This document contains no calculations or measurements, only machine-learned estimates of what each named method would give. Some random noise has been added.

If surrogate HSE is used for the Br_O–Va_Ga complex in monoclinic Ga2O3, the resulting pair binding energy (energy released on pairing) for neutral defects is 5.7 eV.
[surrogate r2SCAN+rVV10] The interfacial work of separation for molybdenum(110) on rock salt-structured tantalum nitride (001) with S at 4.2 atoms per nm² between them (remark: this method has passed no lab check, and failed one on pairs that react) is about 1.7 J/m².
Surrogate HSE predicts the binding energy (positive if they attract) (between neutral defects) for Mo on Ga's site next to Ru on Ga's site in zinc-blende GaAs (F-43m) to be 0.5 eV.
Surrogate r²SCAN work of adhesion (energy per area to part the interface into relaxed surfaces, leaving the impurity where the energy is lower) for palladium(001) on zinc oxide (10-10) with a sheet density of 3.6e14 Al atoms per cm² trapped beneath the film (remark: not checked against measurements): 2.1 J/m².
Within surrogate HSE, the total vacancy-dopant binding energy for a vacancy with two P and one Mg on neighbouring lattice sites in diamond cubic Si (remark: all defects neutral) comes to 6.0 eV.
For the Mo_i defect added to the dopant-decorated vacancy In3V in diamond-cubic germanium (#227) (remark: all defects neutral), the interstitial-to-cluster binding energy expected from surrogate HSE is 2.1 eV.
In the case of the Ga–Hf complex (Ga(Ti)–Hf(i)) in tetragonal TiSrO3 (I4/mcm, no. 140), the binding energy (positive if they attract) (between neutral defects) from surrogate HSE is about 3.8 eV.
If you need the pairing energy for neutral pair from neutral constituents (> 0 is attractive) for a hydrogen–tungsten defect pair (H(O)–W(i)) in alpha-aluminium oxide (R-3c), surrogate HSE gives 4.08 eV.
For the relaxed work of adhesion of a film of iridium(111) on tetragonal zirconia-structured zirconia(101) with O at a dose of 6.6e14 cm^-2 at the interface (remark: this method failed a lab check: a work of adhesion's change between two substrates), surrogate r2SCAN+rVV10 yields 1.06 J/m².
The surrogate HSE result for the neutral-interstitial binding energy of the Zn interstitial attached to a vacancy whose nearest neighbours include two Be in Ge is 3.4 eV.
For a system consisting of Na at a substitutional site neighboring the vanadium interstitial in silicon, the surrogate HSE E_bind (neutral pair from neutral constituents, energy cost of separating the pair) is 2.3 eV.
The entry for the As_{O}–Ag_{i} pair in quartz (SiO2) (P3221) records the surrogate HSE binding energy (positive if they attract) (between neutral defects) as 4.61 eV.
The table lists the surrogate HSE association energy (neutral pair from neutral constituents, > 0 is attractive) for a pair made of a sulfur atom occupying a silicon lattice site and an yttrium atom occupying a silicon lattice site in zinc-blende Si0.5Ge0.5 (F-43m, modeled as an ordered alloy) as 1.4 eV.
For the segregation energy (dopant energy at the best interface site minus that inside the semiconductor) for LaCu<sub>2</sub> on silicon(111) with Bi on the Si sublattice at the interface (remark: an idealized interface), the surrogate r²SCAN value is about -1.4 eV.
Here the pair binding energy for a single C adatom with Sc on the Mo sublattice as its nearest neighbour in 1L-MoS<sub>2</sub> (remark: all defects neutral) is given by surrogate HSE as 1.3 eV.
